| Formula | Space group | System | Method | Result |
|---|---|---|---|---|
| SrAuPb | C222 | Au and Pb on each other's sites, charge: 0 | ML-r2SCAN | energy to exchange two nearby atoms 0.77 eV |
| Sr5MgGa4 | P4/mmm | - | ML-r2SCAN | bulk modulus 29.4 GPa |
| Mo2Li3Br8 | C2/m | - | ML-r²SCAN+U+rVV10 | estimated band gap 2.70 eV |
| Li6Y18Mo5N7 | P21/c | - | ML-r2SCAN | plasma frequency 1.31 eV |
| WZnPbSrO6 | I-4 | - | ML-r2SCAN | hole mass 1.63 m_e |
| (010)-oriented Li4AsH surface | Cmc21 | - | ML-r²SCAN+rVV10 | ionization potential 3.61 eV |
| Y2Ti3B6 | P3m1 | - | ML-r2SCAN | bulk modulus 152 GPa |
| (211)-oriented Pu2RbO6 surface | Fd-3m | - | ML-RPBE | adsorption energy of H by RPBE -1.30 eV |